PdCu3 on AlN(000-1) / ML-DFT-r2SCAN / interface energy 2.02 J/m^2
RhGa/CdS (10-10) Schottky junction / ML-DFT-r2SCAN / interface energy 1.01 J/m^2
Ni$_{2}$Ga$_{3}$/Cd$_{2}$SeTe (001) Schottky junction / ML-DFT-r2SCAN / interface energy 1.03 J/m^2
VPd$_{2}$/BAs (110) Schottky junction / ML-DFT-r2SCAN / interface energy 0.88 J/m^2
PdGa$_{5}$/GaN (000-1) Schottky junction / ML-DFT-r2SCAN / interface energy 0.97 J/m^2
RuGa on BeTe(110) / ML-DFT-r2SCAN / interface energy 0.85 J/m^2
W on CdSe(000-1) / ML-DFT-r2SCAN / interface energy 1.70 J/m^2
HfGe/3C-SiC (110) Schottky junction / ML-DFT-r2SCAN / interface energy 2.12 J/m^2
Mo$_{2}$N/Ga$_{2}$AsSb (110) Schottky junction / ML-DFT-r2SCAN / interface energy 1.06 J/m^2
Zr2Ga on Si(001), with segregated Er / ML-DFT-r2SCAN / interface energy -0.34 J/m^2
ZrPd$_{3}$/Cd$_{2}$SeTe (001) Schottky junction / ML-DFT-r2SCAN / interface energy 0.91 J/m^2
YZn/AlP (001) Schottky junction / ML-DFT-r2SCAN / interface energy -0.67 J/m^2
TaSn2 on 4H-SiC(0001) / ML-DFT-r2SCAN / interface energy 1.77 J/m^2
ScPd on CdZnTe2(110) / ML-DFT-r2SCAN / interface energy 0.03 J/m^2
TiC/F-terminated diamond (100) Schottky junction / ML-DFT-r2SCAN / interface energy -2.63 J/m^2
YAu/Ge (110) Schottky junction / ML-DFT-r2SCAN / interface energy -0.16 J/m^2
RuO$_{2}$/BeTe (001) Schottky junction / ML-DFT-r2SCAN / interface energy -3.36 J/m^2
ErS on AlN(10-10) / ML-DFT-r2SCAN / interface energy 1.34 J/m^2
TiNi2Ga on Si(111), with segregated S / ML-DFT-r2SCAN / interface energy -0.08 J/m^2
HfRu/Cd$_{2}$SeTe (110) Schottky junction / ML-DFT-r2SCAN / interface energy 0.80 J/m^2
SrSi/BeTe (110) Schottky junction / ML-DFT-r2SCAN / interface energy -1.06 J/m^2
ZrSi$_{2}$/BeTe (001) Schottky junction / ML-DFT-r2SCAN / interface energy 0.23 J/m^2
Be/InAs (110) Schottky junction / ML-DFT-r2SCAN / interface energy 1.63 J/m^2
Pt$_{2}$Si/Ge (111) Schottky junction / ML-DFT-r2SCAN / interface energy 0.49 J/m^2
Fe$_{2}$P/Si (100) Schottky junction / ML-DFT-r2SCAN / interface energy 2.19 J/m^2
CaGe/AlP (001) Schottky junction / ML-DFT-r2SCAN / interface energy 0.05 J/m^2
Gd$_{3}$Si$_{5}$/O-terminated diamond (110) Schottky junction / ML-DFT-r2SCAN / interface energy -3.10 J/m^2
TiSi on diamond(111) / ML-DFT-r2SCAN / interface energy 2.93 J/m^2
ScPd$_{3}$/ZnSe (110) Schottky junction / ML-DFT-r2SCAN / interface energy 0.34 J/m^2
CoSi$_{2}$/N-terminated diamond (110) Schottky junction / ML-DFT-r2SCAN / interface energy 5.07 J/m^2
HfRh3 on AlGaAs2(001) / ML-DFT-r2SCAN / interface energy 0.37 J/m^2
TiIr on InP(110) / ML-DFT-r2SCAN / interface energy 0.50 J/m^2